ML estimates (not simulated directly):

## Al3V4Ti2 (space group C2/m)
ML-r²SCAN results
volume: 15.1 Å3/atom

## ordered TiNiIn0.5Ga0.5 (space group P-6m2)
ML-r²SCAN results
elastic tensor component C11: 266 GPa

## tetragonal Cu2HgSiTe4(001) on orthorhombic lithium triborate (100)
ML-r²SCAN+rVV10 with HSE06 band edges results
ΔEc (film relative to the substrate): -2.72 eV

## Ni5Ge (space group C2/m)
ML-r²SCAN results
Poisson ratio: 0.325

## Ga2(CN2)3 (space group Amm2)
ML-r²SCAN results
lattice vibrational free energy at 600 K: 21 meV/atom

## C17H11Cl2N3O (space group P-1)
ML-r²SCAN+rVV10 shifted to the HSE06 gap results
long-wavelength refractive index: 1.87

## C8H7Cl2O3S (space group P-1)
ML-r²SCAN+rVV10 results
elastic tensor component C13: 10 GPa

## Ag4HfS4 (space group I-42m), at 300 K
ML-r²SCAN+rVV10 results
wavenumber below which vibrational modes carry 50% of the heat current: 22.8 cm-1

## Bi3La6Sb2Te (space group Cmmm)
ML-r²SCAN+rVV10 results
rms Fermi velocity ⟨v_F²⟩^(1/2): 6.15 ×10⁵ m/s

## Pd9Mg2Cu (space group P4/mmm)
ML-r²SCAN results
cohesive energy per atom with spin-orbit coupling (SOC): 4.06 eV per atom

## Al2SrTe4 (space group Cccm)
ML-r²SCAN+rVV10 and r²SCAN results
polaron effective mass mp* (holes): 0.70 mₑ

## La5Hf7Co4Ag2 (space group Pbam)
ML-r²SCAN results
ε2 at 1.25 eV excluding the intraband (Drude) term: 33.4